Surrogate-model predictions

Crystal	Theory	Remark	Result
monoclinic Ta₆S(001) on a rhombohedral CaPtF₆(01-12) substrate	ML-r2SCAN+rVV10	this method failed a lab check: work of separation	interface separation energy 4.35 J/m^2
hexagonal Hf(10-11) on a tetragonal Nb₃B₂(100) substrate	ML-r2SCAN+rVV10	-	interface separation energy 4.5 J/m^2
monoclinic InTaO₄(110) on an orthorhombic YAlO₃(100) substrate	ML-r2SCAN+rVV10	-	interface separation energy 1.6 J/m^2
orthorhombic AuSn₄(010) on an orthorhombic WP₂(010) substrate	ML-r2SCAN+rVV10	-	interface separation energy 0.9 J/m^2
Mg(0001) on a CoSi(001) substrate	ML-r2SCAN+rVV10	this method has passed no lab check, and failed one on pairs that react	work of interfacial separation per unit area 2.24 J/m^2
hexagonal MoP(0001) on an orthorhombic NdRhO₃(011) substrate	ML-r2SCAN+rVV10	this method failed a lab check: work of separation	interface separation energy 3.56 J/m^2
P6/mmm AlB2(0001) on Im-3m Nb(111)	ML-r2SCAN+rVV10	-	interface separation energy 4.88 J/m^2
cubic Nb₃Pt(111) on an orthorhombic CaSO₄(100) substrate	ML-r2SCAN+rVV10	this method failed a lab check: work of separation	interface separation energy 1.01 J/m^2
tetragonal MgF₂(100) on a rhombohedral CuCrO₂(1-102) substrate	ML-r2SCAN+rVV10	-	interface separation energy 0.89 J/m^2
Cmc21 MoP2(010) on P21/c MoO2(10-1)	ML-r2SCAN+rVV10	-	interface separation energy 1.76 J/m^2
Im-3m Ta(111) on Cmcm CaAg(001)	ML-r2SCAN+rVV10	-	interface separation energy 2.19 J/m^2
Fd-3m HfMo2(110) on Immm LiC(011)	ML-r2SCAN+rVV10	this method failed a lab check: work of separation	interface separation energy 2.17 J/m^2
orthorhombic TaB(001) on a tetragonal Nb₄N₅(100) substrate	ML-r2SCAN+rVV10	-	interface separation energy 3.24 J/m^2
cubic Ni(111) on an orthorhombic In₄Se₃(010) substrate	ML-r2SCAN+rVV10	this method failed a lab check: work of separation	interface separation energy 1.02 J/m^2
hexagonal BaAg₅(11-21) on a tetragonal VNi₃(001) substrate	ML-r2SCAN+rVV10	-	interface separation energy 2.52 J/m^2
Sr(001) on a SrSnO₃(001) substrate	ML-r2SCAN+rVV10	this method failed a lab check: a work of adhesion's change between two substrates	work of interfacial separation per unit area 2.4 J/m^2
W(110) [Im-3m] on a cubic PtAl(111) substrate	ML-r2SCAN+rVV10	-	interface separation energy 4.2 J/m^2
orthorhombic PtSi(100) on a triclinic Bi₄O₇(100) substrate	ML-r2SCAN+rVV10	this method failed a lab check: work of separation	interface separation energy 2.36 J/m^2
rhombohedral PdCoO₂(01-12) on a hexagonal Hf₂S(10-12) substrate	ML-r2SCAN+rVV10	-	interface separation energy 3.87 J/m^2
CoAl(110) on a La₂SiO₅(−101) substrate	ML-r2SCAN+rVV10	this method failed a lab check: a work of adhesion's change between two substrates	work of interfacial separation per unit area 1.26 J/m^2
hexagonal Ti₃AlC₂(0001) on a cubic Th(111) substrate	ML-r2SCAN+rVV10	-	interface separation energy 2.97 J/m^2
cubic ThN(100) on a tetragonal Zr₃Si(100) substrate	ML-r2SCAN+rVV10	-	interface separation energy 2.39 J/m^2
trigonal La₂O₃(01-11) on a rhombohedral ZnSnF₆(01-12) substrate	ML-r2SCAN+rVV10	-	interface separation energy 0.9 J/m^2
R-3m LiRhO2(0001) on P-4m2 Si3Ge(112) [diamond structure (110)]	ML-r2SCAN+rVV10	-	interface separation energy 0.56 J/m^2